{"formula": "PrScSe3", "sg": "Pna21", "xc": "ML-DFT-HSE06", "ion-clamped dielectric constant": 8.1}
{"formula": "AlCdPSe", "sg": "R3m", "case": "(11-20) facet, from the bulk band edges", "xc": "ML-DFT-HSE06", "ionization energy [eV]": 6.13}
{"formula": "two-layer LaSe2S slab", "xc": "ML-r²SCAN+rVV10", "remark": "this method failed a lab check", "ideal work of separation [J/m^2]": 0.364}
{"formula": "Cu2Ti2C3", "sg": "R-3m", "xc": "ML-DFT-PBEsol", "heat of formation [eV per atom]": -0.33}
{"formula": "Pt6Al3Y", "sg": "C2/c", "case": "(111) facet", "xc": "ML-DFT-r2SCAN", "surface energy per unit area [J/m^2]": 1.65}
{"formula": "NiF5", "sg": "Pbcm", "case": "(010) facet, from the bulk band edges", "xc": "ML-DFT-HSE06", "ionization energy [eV]": 10.91}
{"formula": "glassy Mg87H13 (2.263 g/cc)", "xc": "ML-r²SCAN+rVV10", "remark": "a learned potential made the glass", "E [GPa]": 53}
{"formula": "Pd(111)/BaO-ended cubic perovskite-structured BaSnO3(001)", "xc": "ML-r²SCAN+rVV10", "remark": "this method failed a lab check", "work of separation W_sep [J/m^2]": 0.92}
{"formula": "TaIr on top of In2AsP(110)", "xc": "ML-DFT-r2SCAN", "interfacial energy γ [J/m^2]": 1.02}
{"formula": "glassy Ge56Te44", "xc": "an ML model of a learned potential", "volumetric mass density [g cm⁻³]": 5.30}
{"formula": "Al12Ba3S20", "sg": "Pm", "xc": "ML-G0W0 with spin-orbit coupling", "predicted band-gap energy [eV]": 4.24}
{"formula": "plutonium monotelluride", "sg": "P63/mmc", "xc": "ML-r²SCAN+rVV10", "incompressibility [GPa]": 53}